Machine-learning estimates for real and hypothetical materials (not first-principles results).

| crystal | space group | case | method | remark | result |
|---|---|---|---|---|---|
| Ba5GeTe6 | P-1 | - | ML-r2SCAN+rVV10 | - | highest longitudinal phonon frequency at gamma 153 cm-1 |
| CaLaY4Rh2Au2 | P63/mmc | - | ML-r²SCAN | - | rms Fermi velocity 2.9 ×10⁵ m/s |
| amorphous Si55B33Al12 | - | - | ML-r²SCAN | a learned potential made the glass | mean bond length 2.33 Å |
| orthorhombic AlNb$_3$O$_9$ | Pnma | - | ML-HSE06 | - | reflectance below the gap 0.11 |
| tetragonal Ge$_2$H$_{10}$Cl$_2$S$_2$Pt | P4/mnc | - | ML-r2SCAN+rVV10 shifted to the HSE06 gap | - | refractive index at 589 nm (across c) 2.1 |
| trigonal Hf$_2$CrTe$_4$ | P-3m1 | - | ML-r2SCAN+rVV10 | - | vibrational free energy (600 K) -213 meV/atom |
| monoclinic Be$_3$CoRhO$_6$ | C2/c | - | ML-r2SCAN+U | - | Young's modulus 269 GPa |
| cubic NbVMoS | F-43m | - | ML-r²SCAN | - | spin polarisation at Fermi level -4 % |
| monoclinic Hf$_3$Cu$_2$Ge$_4$ | C2/m | - | ML-r²SCAN | - | colour CIELAB (L*) 77 |
| trigonal La$_{28}$Be$_3$Si$_7$Ni$_{22}$ | P-3m1 | - | ML-r²SCAN | - | reflectance (633 nm) 55 % |
| Sr8Mn6O19 | C2 | - | ML-r2SCAN+U | - | minimum lattice thermal conductivity 1.3 W/(m K) |
| monoclinic MnCdCu$_4$Si$_2$S$_8$ | Cm | - | ML-r²SCAN | - | largest shear d 6 pC/N |
| orthorhombic Rb₂CeCu₂BiTe₆ | #63 | - | ML-r2SCAN+rVV10 | - | estimated least direct gap with spin-orbit coupling 0.4 eV |
| AgGeSnP3 | Cm | at 300 K | ML-r²SCAN | - | frequency below which heat is carried (90%) 100 cm-1 |
| apatite-type Ba$_5$V$_3$O$_{12}$F | - | - | ML-r²SCAN | - | vibrational free energy (600 K) -88 meV/atom |
| tetragonal Rb$_3$CdF$_5$ | I4/mcm | - | ML-r²SCAN | - | hole mass (in the ab plane) 6 m_e |
| RbTiON | Pca21 | - | ML-r2SCAN shifted to the HSE06 gap | - | refractive index at 589 nm (along c) 2.1 |
| Tl2Ni2Te3 | R-3m | - | ML-r²SCAN | - | density 8.3 g/cm³ |
| trigonal RbPbAlBr$_6$ | P312 | - | ML-r2SCAN+rVV10 shifted to the HSE06 gap | - | estimated onset above band gap 0.08 eV |
| tetragonal Mg$_3$ScIn$_{12}$ | P4/mmm | - | ML-r²SCAN | - | mean interband ε2 from 800 to 2500 nm 84 |
| Sr6HoSc(BO3)6 | R-3 | - | ML-r²SCAN | - | Young's modulus 118 GPa |
| monoclinic Ba$_3$Ca$_5$Zn$_7$Ag$_3$Pd$_3$ | P2/m | - | ML-r²SCAN | - | states at Fermi level with spin-orbit coupling 0.53 per eV per atom |
| tetragonal YRuSb$_2$ | P4/nmm | - | ML-r²SCAN | - | unscreened plasma energy of free electrons 4.6 eV |
| orthorhombic Y$_2$MnCo$_2$Ge$_5$ | Ibam | - | ML-r²SCAN | - | magnetisation 0.00 T |